Surrogate-model predictions

According to estimated r²SCAN+rVV10, Fd-3m YPt2(110) on P63/mcm Hf5Si3(10-10) has a work of separation (WoS) of 4.77 J m⁻².
At the estimated r²SCAN+rVV10 level, the TiN(001)–NaF(110) interface (remark: this method failed a lab check: a work of adhesion's change between two substrates) shows an interfacial cleavage energy of 0.72 J m⁻².